At the ML-hybrid DFT (HSE06) level, Li on Ca's site in CaMgP2O7 in P-1 (remark: further charges may be stable) shows a (0/1−) thermodynamic transition level above the valence band edge of 0.82 eV.

According to ML-HSE06 on a learned potential's paths, Zn migration by the vacancy mechanism in Zn2MnV2O8 in C2/c (charge: 2, path: the easiest) has an Em of 0.63 eV.

According to an ML model of the study of adsorption in HSE06 (starting from r²SCAN's structures), the (10-14) MgSi(BO3)2 surface in R-3 has a DFT-HSE06 adsorption energy of atomic fluorine of 1.74 eV.

At the ML-RPBE level, the (1 1 0) Ho7Hf7Nb7Bi4C33 surface in P1 shows a RPBE adsorption energy of N of -0.78 eV.

According to ML-DFT (r2SCAN), the (1 0 1) Li2Sr4Ra4O12Te surface in I-42m has an ionization potential of 3.50 eV.

At the ML-r²SCAN+rVV10 level, the (3 3 1) Rb2LiSbCl6 surface in Fm-3m shows a surface energy σ of 0.25 J m⁻².

According to ML-r²SCAN+rVV10, Si16GePd7S48 in P-1 has a formation energy of -0.56 eV atom⁻¹.

At the ML-r²SCAN+rVV10 level, amorphous Si84Zr16 oxynitride with 86% N (remark: a learned potential made the glass) shows a Young's modulus of 208 GPa.

At the ML-r²SCAN+rVV10 level, UY2O6 in C2/m (remark: without LO-TO splitting) shows a top zone-centre optical mode of 708 1/cm.

According to ML-r²SCAN+rVV10 with HSE06 band edges, 1L HfS2 on a Sb(01-12) electrode (remark: this method failed a lab check) has an Ec − EF at the interface of 0.25 eV.

At the ML-r²SCAN+rVV10 with HSE06 band edges level, Cu(100) deposited on Ba3SiO5(001), lattice match 3 (remark: this method failed a lab check) shows an Ec − EF at the interface of 3.23 eV.

At the ML-G0W0 with spin-orbit coupling level, germanium disulphide (GeS2) in Fd-3m shows a predicted bandgap of 1.50 eV.